Estimated by a model fitted to DFT

At the ML-r2SCAN+rVV10 level, orthorhombic PdSi (101) with a cubic Mo₃Ga (100) overlayer shows a work of separation of 3.87 J/m^2.

At the ML-r2SCAN+rVV10 level, xenotime TbPO₄ (100) with a tetragonal BaTe₂ (101) overlayer shows a work of separation of 0.69 J/m^2.

At the ML-r2SCAN+rVV10 level, rock salt-structured LiF (001) covered by K (110) (remark: this method failed a lab check: a work of adhesion's change between two substrates) shows a work of separation of 0.23 J/m^2.

According to ML-r2SCAN+rVV10, tetragonal MgF₂ (100) with a cubic HfRu (100) overlayer (remark: this method failed a lab check: work of separation) has a work of separation of 1.04 J/m^2.

At the ML-r2SCAN+rVV10 level, cubic CoSi (110) with a hexagonal NbN (101̄0) overlayer shows a work of separation of 2.53 J/m^2.

At the ML-r2SCAN+rVV10 level, tetragonal InGaP₂ (100) [zincblende (110)] with a L21 Co₂FeAl (110) overlayer (remark: this method failed a lab check: work of separation) shows a work of separation of 2.62 J/m^2.

According to ML-r2SCAN+rVV10, I41/amd YSi2(001) on Fm-3m PtIn2(111) has a work of separation of 1.46 J/m^2.

According to ML-r2SCAN+rVV10, cubic CdTe (111)A with a trigonal HfS₂ (0001) overlayer has a work of separation of 0.3 J/m^2.

According to ML-r2SCAN+rVV10, orthorhombic Sr₂Sn (100) with a cubic SrTe (100) overlayer has a work of separation of 0.49 J/m^2.

At the ML-r2SCAN+rVV10 level, tetragonal Ga₂AsP (112) [zincblende (110)] with a cubic KMgF₃ (110) overlayer shows a work of separation of 0.82 J/m^2.

At the ML-r2SCAN+rVV10 level, cubic TmAu (100) with a tetragonal Nb₅Se₄ (110) overlayer shows a work of separation of 2.08 J/m^2.

According to ML-r2SCAN+rVV10, hexagonal Hf (0001) with a cubic SrMg (100) overlayer has a work of separation of 2.13 J/m^2.

According to ML-r2SCAN+rVV10, Cmc21 HfGeTe4(010) on Pnma LaRhO3(100) has a work of separation of 0.72 J/m^2.

At the ML-r2SCAN+rVV10 level, cubic CoAl (110) with a tetragonal MnAl (001) overlayer shows a work of separation of 4.29 J/m^2.

At the ML-r2SCAN+rVV10 level, cubic ScSe (100) with a fcc Ni (100) overlayer shows a work of separation of 2.47 J/m^2.

According to ML-r2SCAN+rVV10, cubic ScAl₃ (111) with a cubic NiMnSb (100) overlayer has a work of separation of 2.92 J/m^2.

According to ML-r2SCAN+rVV10, monoclinic As₂Se₃ (010) with a rhombohedral KDyS₂ (101̄4) overlayer has a work of separation of 0.37 J/m^2.

At the ML-r2SCAN+rVV10 level, I4/mcm Mo5Si3(101) on R-3 MgTiO3(01-12) (remark: this method failed a lab check: work of separation) shows a work of separation of 2.15 J/m^2.

At the ML-r2SCAN+rVV10 level, Cmcm YSi(111) on Fm-3m Li2S(110) (remark: this method failed a lab check: work of separation) shows a work of separation of 0.66 J/m^2.

According to ML-r2SCAN+rVV10, Pnma SrCaGe(001) on P4/nmm AgLaOS(001) has a work of separation of 2.01 J/m^2.

According to ML-r2SCAN+rVV10, NaCl-type ThGe (100) with an orthorhombic FeAl₃Si₂ (001) overlayer has a work of separation of 2.64 J/m^2.

At the ML-r2SCAN+rVV10 level, orthorhombic Na₂PtO₂ (001) with a rutile RuO₂ (110) overlayer (remark: this method failed a lab check: work of separation) shows a work of separation of 1.08 J/m^2.

According to ML-r2SCAN+rVV10, rhombohedral KLaS₂ (101̄4) with a cubic BaSnO₃ (110) overlayer has a work of separation of 0.88 J/m^2.

At the ML-r2SCAN+rVV10 level, orthorhombic AlGaN₂ (100) [wurtzite (11-20)] with a tetragonal Ba₄Sb₂O (001) overlayer shows a work of separation of 1.06 J/m^2.